Within ML-r²SCAN+rVV10, AgGaSn2Se4 (C2) is found to have a ΔE$_f$ of -0.4 eV atom⁻¹.
YRhGe (yttrium rhodium germanide) (Pnma) was studied in ML-r2SCAN, where its ΔE$_f$ equals -1.1 eV atom⁻¹.